| compound | method | remark | ΔE_c (barrier for electrons) [eV] |
|---|---|---|---|
| InGaAs2/a-Ta0.6Si0.4O2.3 interface | ML-r²SCAN with hybrid band edges | a learned potential made the glass; this method failed a lab check | 2.37 |
| InGaAs2/a-Ti0.8Si0.2O2 interface | ML-r²SCAN with hybrid band edges | a learned potential made the glass; this method failed a lab check | 1.74 |
| GaN/a-Ho0.9B0.1O1.5 interface | ML-r²SCAN with hybrid band edges | a learned potential made the glass; this method failed a lab check; 4f levels left out | 1.55 |
| amorphous Y0.8Sr0.2O1.4 on GaN | ML-r²SCAN with hybrid band edges | a learned potential made the glass; this method failed a lab check | 1.44 |
| amorphous Y0.9Si0.1O1.55 on monolayer WS2 | ML-r²SCAN with hybrid band edges | a learned potential made the glass; this method failed a lab check | 3.17 |
| GaN/a-Ti0.9Al0.1O1.19N0.51 interface | ML-r²SCAN with hybrid band edges | a learned potential made the glass; this method failed a lab check | 0.16 |
| SiGe3/a-SiO1.45N0.36 interface | ML-r²SCAN with hybrid band edges | a learned potential made the glass; this method failed a lab check | 3.57 |
| GaN/a-Ge0.9N0.1O1.05 interface | ML-r²SCAN with hybrid band edges | a learned potential made the glass; this method failed a lab check | 1.00 |
| amorphous Hf0.6Y0.4O1.8 on SiGe | ML-r²SCAN with hybrid band edges | a learned potential made the glass; this method failed a lab check | 2.11 |
| 1L WS2/a-Sr0.6Hf0.4O1.4 interface | ML-r²SCAN with hybrid band edges, after melting in r²SCAN | this method failed a lab check | 3.24 |
| Si3Ge/a-Sr0.7In0.3O0.84N0.21 interface | ML-r²SCAN with hybrid band edges | a learned potential made the glass; this method failed a lab check | 0.13 |
| GaN/a-B0.7La0.3O0.91N0.39 interface | ML-r²SCAN with hybrid band edges | a learned potential made the glass; this method failed a lab check | 2.66 |
| GaN/a-Tm0.7Zr0.3O1.41N0.16 interface | ML-r²SCAN with hybrid band edges | a learned potential made the glass; this method failed a lab check; 4f levels left out | 1.39 |
| 4H-SiC/a-Zn0.6Y0.4O1.2 interface | ML-r²SCAN with hybrid band edges | a learned potential made the glass; this method failed a lab check | -1.13 |
| GaN/a-Si0.7Er0.3O1.85 interface | ML-r²SCAN with hybrid band edges | a learned potential made the glass; this method failed a lab check; 4f levels left out | 3.30 |
| 4H-SiC/a-Hf2Pr2O7 interface | ML-r²SCAN with hybrid band edges | a learned potential made the glass; this method failed a lab check; 4f levels left out | 0.44 |
| GaN/a-Nb0.9Ta0.1O2.5 interface | ML-r²SCAN with hybrid band edges | a learned potential made the glass; this method failed a lab check | 0.78 |
| amorphous Tb0.8Si0.2O1.6 on GaN | ML-r²SCAN with hybrid band edges | a learned potential made the glass; this method failed a lab check; 4f levels left out | 1.95 |
| SiGe/a-Al0.8Tm0.2O1.5 interface | ML-r²SCAN with hybrid band edges | a learned potential made the glass; this method failed a lab check; 4f levels left out | 2.16 |
| amorphous Y2Mg2O5 on GaN | ML-r²SCAN with hybrid band edges | a learned potential made the glass; this method failed a lab check | 1.17 |
| GaN/a-Al0.5B0.5O1.09N0.27 interface | ML-r²SCAN with hybrid band edges | a learned potential made the glass; this method failed a lab check | 3.41 |
| 1L WSe2/a-Si2Ta2O9 interface | ML-r²SCAN with hybrid band edges | a learned potential made the glass; this method failed a lab check | 0.55 |
| amorphous In0.9Ba0.1O1.05N0.26 on GaN | ML-r²SCAN with hybrid band edges | a learned potential made the glass; this method failed a lab check | -1.34 |
| 4H-SiC/a-Sc0.6Ga0.4O1.5 interface | ML-r²SCAN with hybrid band edges | a learned potential made the glass; this method failed a lab check | 0.19 |
| 1L WSe2/a-Al0.6Sn0.4O1.7 interface | ML-r²SCAN with hybrid band edges | a learned potential made the glass; this method failed a lab check | -0.79 |
| InAlAs2/a-B0.8Sc0.2O1.5 interface | ML-r²SCAN with hybrid band edges | a learned potential made the glass; this method failed a lab check | 3.19 |
| amorphous Ho2O3 on 3C-SiC | ML-r²SCAN with hybrid band edges | a learned potential made the glass; this method failed a lab check; 4f levels left out | 2.64 |
| 1L MoTe2/a-Hf0.6Ga0.4O1.8 interface | ML-r²SCAN with hybrid band edges | a learned potential made the glass; this method failed a lab check | 1.17 |
| GaN/a-Al0.8La0.2O0.91N0.39 interface | ML-r²SCAN with hybrid band edges | a learned potential made the glass; this method failed a lab check | 1.81 |
| 1L WSe2/a-Si0.6Sr0.4O0.97N0.42 interface | ML-r²SCAN with hybrid band edges | a learned potential made the glass; this method failed a lab check | 2.42 |
| GaAs/a-Nb0.8Hf0.2O2.4 interface | ML-r²SCAN with hybrid band edges | a learned potential made the glass; this method failed a lab check | 0.69 |
| GaN/a-Sn0.9Nb0.1O2.05 interface | ML-r²SCAN with hybrid band edges | a learned potential made the glass; this method failed a lab check | -0.90 |